Estimates, from a fitted model

Columns: ML-estimated bandgap [eV]; ML-estimated thermal conductivity [W m⁻¹ K⁻¹]; ML-estimated bulk modulus [gigapascals]; ML-estimated energy of formation [eV per atom]; ML-estimated volume per atom [Å³]
Cu0.78In0.07Ga0.93Se2: 1.56 3.7 63 -0.60 22
Se0.96S0.04: 1.92 1.1 15 0.03 28
CsSc3SiS7: 2.32 1.4 49 -1.8 23
SrCl1.92Br0.08: 7.39 1.6 35 -2.9 28
SbPF8: 6.10 1.0 12 -2.6 15.4
Ge4Bi2O11: 3.95 2.5 59 -1.7 14.3
HoYO3: 5.82 3.8 150 -3.9 14.3
LaMo2O9Tb: 3.43 2.1 90 -2.8 14.4
Ce2Nb6O19: 2.88 2.4 140 -3.1 12.6
CsPbBr1.82Cl1.18: 2.54 0.34 17 -1.5 37
Ba5.7Sr0.3Cu11F34: 3.74 1.4 53 -2.7 13.4
Ce0.5Nd0.5YbS3: 1.32 1.1 75 -2.3 23
AlP(TeO4)2: 4.66 2.0 48 -2.0 13.1
Sn0.89In0.11O2: 3.87 30 200 -2.0 11.9
Ir0.5Co0.5O2: 0.68 13 210 -1.0 10.4
CaTe0.4S0.6: 3.80 5.0 53 -2.2 27
Ge2SbS1.92Te0.08Cl3 (Cmcm): 2.30 1.1 15 -0.63 28
BaCdTe2 (Pmc21): 1.77 0.68 32 -1.2 35
Cu3Cr2Ir3S12: 0.54 2.6 100 -0.57 17.0
Nb2Rh4Se2O13: 1.78 3.6 120 -1.5 12.3
Rb2Sn(AuS2)2: 2.80 0.72 17 -0.75 28
Y2Ni0.99Cu0.01MnO6: 1.63 3.0 180 -2.8 10.8
Bi1.94Lu0.06O3: 2.98 1.1 60 -1.3 16.5
Ta6VAs3O25: 3.59 2.9 100 -2.5 14.4